Predictions of a model fitted to DFT for possibly hypothetical materials

| crystal | space group | theory | hole mass [m_e] |
|---|---|---|---|
| MnCr2TeAsO11 | P-1, No. 2 | ML-r²SCAN+U | 7 |
| CeGeO4 | P2/c | ML-DFT (r2SCAN) | 2.5 |